Neural-network predictions for real and hypothetical materials (not calculations):

ML-r²SCAN+rVV10 gives InGa<sub>2</sub>S<sub>3</sub>Cl<sub>3</sub> [No. 14] a bulk modulus B<sub>0</sub> of 20 GPa. ML-r2SCAN gives V6FeMo2Ru [P21/m] a bulk resistivity at room temperature of 19 uOhm cm. ML-r2SCAN predicts that GaB<sub>2</sub> [No. 191] (remark: without LO-TO splitting) has a highest optical phonon frequency at Γ of 878 cm⁻¹. ML-r²SCAN+rVV10 predicts that the O_N + N_O antisite pair in K<sub>2</sub>C<sub>6</sub>ON<sub>8</sub> [No. 70] (charge: 0) has a site-exchange energy for two neighboring atoms of 1.0 eV. ML-HSE06 gives LiAlMo4O8 [F-43m] an estimated bandgap energy of 2.6 eV. ML-r²SCAN, quasi-harmonic to first order predicts that Ni12CuB5 [Immm] has an α<sub>V</sub>/3 at 300 K (r2SCAN) of 10 ppm/K. ML-r2SCAN gives La<sub>5</sub>Ga<sub>3</sub>(211) surface [No. 140] an E<sub>vac</sub> − E<sub>F</sub> of 2.9 eV. ML-r²SCAN+rVV10 gives C2/m CuAl(001) on F-43m AlSb(100), fit 2 (remark: this method failed a lab check) a W<sub>sep</sub> of 1.8 J/m2. ML-r2SCAN gives ScSi2PdN [Cc] a bulk modulus B<sub>0</sub> of 152 GPa. ML-r2SCAN gives MgPd<sub>7</sub>Cu<sub>4</sub> [No. 2] a plasma frequency of 4.3 eV. ML-r2SCAN gives WFe<sub>5</sub>P<sub>3</sub> [No. 38] a plasma frequency of 1.9 eV. an ML model of a learned potential predicts that non-crystalline Ge<sub>0.34</sub>Si<sub>0.16</sub>S<sub>0.5</sub> has a mass density (ρ) of 2.8 g/cc.